- amorphous 67HfO₂–33SiO₂ (mol%): ML-r²SCAN with HSE06's shift (remark: a learned potential made the glass; this method failed a lab check) estimated Tauc-plot optical bandgap 5.77 eV
- amorphous Si₁₁Te₄₃Sb₄₆: ML-r²SCAN with HSE06's shift (remark: a learned potential made the glass; this method failed a lab check) estimated Tauc-plot optical bandgap 0.60 eV
- amorphous Ge13As18Se69: ML-r²SCAN with HSE06's shift (remark: a learned potential made the glass; this method failed a lab check) estimated Tauc-plot optical bandgap 1.71 eV
- amorphous Si57Ge22Te21: ML-r²SCAN with HSE06's shift (remark: a learned potential made the glass; this method failed a lab check) estimated Tauc-plot optical bandgap 0.82 eV
- amorphous Al₀.₉₃Ba₀.₀₇O₀.₇₆₃N₀.₄₆₈: ML-r²SCAN with HSE06's shift (remark: a learned potential made the glass; this method failed a lab check) estimated Tauc-plot optical bandgap 4.33 eV
- amorphous 55Lu₂O₃–45Ta₂O₅ (mol%): ML-r²SCAN with HSE06's shift (remark: a learned potential made the glass; this method failed a lab check) estimated Tauc-plot optical bandgap 4.95 eV
- amorphous Ga60Zr40 oxynitride with 5% N: ML-r²SCAN with HSE06's shift (remark: a learned potential made the glass; this method failed a lab check) estimated Tauc-plot optical bandgap 4.34 eV
- amorphous P₀.₇₄Al₀.₂₆O₁.₇₁₄N₀.₃₅₁: ML-r²SCAN with HSE06's shift (remark: a learned potential made the glass; this method failed a lab check) estimated Tauc-plot optical bandgap 6.36 eV
- amorphous Si45P31Al16Zn8 oxide: ML-r²SCAN with HSE06's shift (remark: a learned potential made the glass; this method failed a lab check) estimated Tauc-plot optical bandgap 6.50 eV
- amorphous 71.7HfO₂–21.4ZrO₂–7Al₂O₃ (mol%): ML-r²SCAN with HSE06's shift (remark: a learned potential made the glass; this method failed a lab check) estimated Tauc-plot optical bandgap 5.37 eV
- amorphous 38.6La₂O₃–28.6SiO₂–28.6HfO₂–4.3Ta₂O₅ (mol%): ML-r²SCAN with HSE06's shift (remark: a learned potential made the glass; this method failed a lab check) estimated Tauc-plot optical bandgap 5.49 eV
- amorphous 42.9HfO₂–38.1SiO₂–19Al₂O₃ (mol%): ML-r²SCAN with HSE06's shift (remark: a learned potential made the glass; this method failed a lab check) estimated Tauc-plot optical bandgap 5.96 eV
- amorphous As29Sb18Y36Se17: ML-r²SCAN with HSE06's shift (remark: a learned potential made the glass; this method failed a lab check) estimated Tauc-plot optical bandgap 1.54 eV
- amorphous 71.8SiO₂–20.5Ta₂O₅–7.7B₂O₃ (mol%): ML-r²SCAN with HSE06's shift (remark: a learned potential made the glass; this method failed a lab check) estimated Tauc-plot optical bandgap 5.27 eV
- amorphous 56SiO₂–14.3B₂O₃–19.4GeO₂–10.3ZrO₂ (mol%): ML-r²SCAN with HSE06's shift (remark: a learned potential made the glass; this method failed a lab check) estimated Tauc-plot optical bandgap 6.19 eV
- amorphous 35.1Y₂O₃–64.9SiO₂ (mol%): ML-r²SCAN with HSE06's shift (remark: a learned potential made the glass; this method failed a lab check) estimated Tauc-plot optical bandgap 6.23 eV
- amorphous Al₀.₈₉Si₀.₁₁O₁.₀₇₄N₀.₃₂₁: ML-r²SCAN with HSE06's shift (remark: a learned potential made the glass; this method failed a lab check) estimated Tauc-plot optical bandgap 4.94 eV
- amorphous 67.1SiO₂–22Al₂O₃–11ZnO (mol%): ML-r²SCAN with HSE06's shift (remark: a learned potential made the glass; this method failed a lab check) estimated Tauc-plot optical bandgap 5.61 eV
- amorphous Ge₂₄Se₄₆Te₃₀: ML-r²SCAN with HSE06's shift (remark: a learned potential made the glass; this method failed a lab check) estimated Tauc-plot optical bandgap 1.12 eV
- amorphous 56.2Ta₂O₅–35.9MgO–7.8HfO₂ (mol%): ML-r²SCAN with HSE06's shift (remark: a learned potential made the glass; this method failed a lab check) estimated Tauc-plot optical bandgap 4.78 eV
- amorphous Si₀.₅₆Al₀.₄₄O₁.₁₈₇N₀.₃₉₆: ML-r²SCAN with HSE06's shift (remark: a learned potential made the glass; this method failed a lab check) estimated Tauc-plot optical bandgap 5.58 eV
- amorphous Al48Zr30Fe22 oxide: ML-r²SCAN with HSE06's shift (remark: a learned potential made the glass; this method failed a lab check) estimated Tauc-plot optical bandgap 4.44 eV
- amorphous 34.1Al₂O₃–48.5SiO₂–17.4Y₂O₃ (mol%): ML-r²SCAN with HSE06's shift (remark: a learned potential made the glass; this method failed a lab check) estimated Tauc-plot optical bandgap 6.26 eV
- amorphous Hf51Al32La17 oxide: ML-r²SCAN with HSE06's shift (remark: a learned potential made the glass; this method failed a lab check) estimated Tauc-plot optical bandgap 5.70 eV
- amorphous Ge₅₁Si₂₃Te₂₆: ML-r²SCAN with HSE06's shift (remark: a learned potential made the glass; this method failed a lab check) estimated Tauc-plot optical bandgap 0.56 eV
- amorphous Si₀.₈La₀.₁₅Zr₀.₀₅O₀.₉₆₃N₀.₆₄₂: ML-r²SCAN with HSE06's shift (remark: a learned potential made the glass; this method failed a lab check) estimated Tauc-plot optical bandgap 4.39 eV
- amorphous Al₀.₄Zr₀.₂₉La₀.₂₆Hf₀.₀₅O₀.₈₅₂N₀.₅₄₅: ML-r²SCAN with HSE06's shift (remark: a learned potential made the glass; this method failed a lab check) estimated Tauc-plot optical bandgap 3.59 eV
- amorphous Y61K25P10Al4 oxide: ML-r²SCAN with HSE06's shift (remark: a learned potential made the glass; this method failed a lab check) estimated Tauc-plot optical bandgap 5.10 eV
- amorphous Mo57Hf39Ta4 oxide: ML-r²SCAN with HSE06's shift (remark: a learned potential made the glass; this method failed a lab check) estimated Tauc-plot optical bandgap 4.05 eV
- amorphous 80.4Ta₂O₅–13.1TiO₂–6.5Ga₂O₃ (mol%): ML-r²SCAN with HSE06's shift (remark: a learned potential made the glass; this method failed a lab check) estimated Tauc-plot optical bandgap 4.59 eV
- amorphous 55La₂O₃–34.1MgO–10.9ZrO₂ (mol%): ML-r²SCAN with HSE06's shift (remark: a learned potential made the glass; this method failed a lab check) estimated Tauc-plot optical bandgap 4.97 eV
- amorphous Ta₀.₅Hf₀.₃₂La₀.₁₈O₀.₅₈₉N₁.₀₄₇: ML-r²SCAN with HSE06's shift (remark: a learned potential made the glass; this method failed a lab check) estimated Tauc-plot optical bandgap 3.03 eV